Estimates, from a fitted model

# ML-estimated highest phonon frequency [cm⁻¹]; ML-estimated thermal conductivity k [W/(cm K)]; ML-estimated heat of formation [eV/atom]; ML-estimated bulk modulus B [GPa]; ML-estimated linear expansion coefficient [10⁻⁶/K]
lanthanum gallium thulium sulfide LaGa₃Tm₄S₁₂ = 390 0.012 -1.81 71 10.5
cesium cobalt carbide Cs₂CoC₂ = 1700 0.018 0.02 25 21.7
terbium copper oxide Tb₂CuO₄ (I4/mmm) = 570 0.066 -3.01 150 12.1
La2MgGeO6 = 720 0.048 -3.22 160 9.7
Ca₂NaClO₆ = 980 0.018 -1.81 63 26.2
Ca₂HIO₆ = 1600 0.021 -1.89 80 16.5
strontium niobium zinc oxide Sr₃Nb₂ZnO₉ = 820 0.021 -3.04 150 10.4
Ba2Cu(ClO)2 = 480 0.026 -2.42 55 19.3